We used a machine-learned model to estimate what the named method would give for every value below; these are not calculations or measurements. Some random noise has been added.

The estimated r2SCAN functional places the segregation energy (final minus initial energy as the dopant leaves the semiconductor interior for the best interface site) for a single Co interstitial at an interface site in the V₃Pt/Si (111) stack (remark: an idealized interface) at -1.9 eV.
For reference, the estimated r2SCAN interface segregation energy (lowest-energy interface site minus semiconductor bulk site) for one Co atom in an interstitial position where Mg meets Si (100) (remark: an idealized interface) is -2.36 eV.
In the case of interstitial vanadium located at the Ge (110)/RhTe₂ boundary (remark: an idealized interface), the interface segregation energy from estimated r2SCAN is -3.05 eV.
What does estimated r2SCAN give for the best-site segregation energy (interface minus semiconductor interior) of a single Nb interstitial located at the Si (100)/Hf₂La₂O₇ boundary (remark: an idealized interface; a learned potential made the glass)? about -0.25 eV.
The estimated r2SCAN prediction for the energy of segregation (dopant at the optimal interface site minus dopant in the semiconductor) of an interstitial Na atom in the interfacial region of Ru/Ge (100) (remark: an idealized interface) is -1.6 eV.
Evaluating the segregation energy (final minus initial energy as the dopant leaves the semiconductor interior for the best interface site) for V₂C on Si (100) with one B atom in an interstitial position at the interface (remark: an idealized interface) with estimated r2SCAN gives -3.9 eV.
For reference, the estimated r2SCAN solute segregation energy (energy with the dopant at its preferred interface site less that with it in the semiconductor) for a substitutional Zn atom at the interface of Si (100) with an overlayer of ScIn₃ (remark: an idealized interface) is -2.02 eV.
Within estimated r2SCAN, the solute segregation energy (energy with the dopant at its preferred interface site less that with it in the semiconductor) for interstitial Ti at the junction of Sn₀.₆Zn₀.₄O₁.₆ and Si (100) (remark: an idealized interface; a learned potential made the glass) comes to about -2.3 eV.
